Estimates for ideal, clean interfaces

Formula, Functional, Remark, Work of separation [J/m²]
P213 CoSi(100) on Pm-3m RuAl(110), surrogate r2SCAN+rVV10, -, 4.15
P-3m1 Ta2C(10-10) on Ibam Ba2ZnBi2(010), surrogate r2SCAN+rVV10, this method failed a lab check: work of separation, 1.53